Properties predicted by machine learning for known or invented materials (not first-principles results):

[ML-r²SCAN+rVV10] amorphous Si51La39Zr10 oxynitride with 32% N (remark: a learned potential made the glass): density = 4.71 g/cm³
[ML-r2SCAN meta-GGA] Ta4Cr3 (space group R-3m, No. 166), (11-26) surface plane: work function = 3.97 eV
[ML-r²SCAN+rVV10] Re3Ga3S4Se2 (space group C2, No. 5), (310) surface plane: surface energy = 0.94 J/m²
[ML-r²SCAN+rVV10] gallium(III) antimonide (GaSb) (space group P6_3mc, No. 186), Ga/Sb site exchange, charge: 0: energy to exchange two nearby atoms = 1.29 eV
[ML-r²SCAN+rVV10] Hg3Te2F2 (space group I2_13, No. 199) (remark: without LO-TO splitting): highest zone-center phonon = 239 cm⁻¹
[ML-r2SCAN meta-GGA] Nb3CSi (space group Cmcm, No. 63): bulk modulus = 228 GPa
[ML-HSE06 hybrid DFT] Cu4Zn3TeO8 (space group R-3m, No. 166): formation energy = -0.92 eV per atom
[ML-HSE06 hybrid DFT] Ca3AsBr3 (space group Pm-3m), (100) surface, from the bulk band edges: ionization energy = 4.58 eV